Task: estimate the ML-r2SCAN+rVV10 result for the (100) surface of Ni5Ge8 (C2/m).
Answer: work function 4.71 eV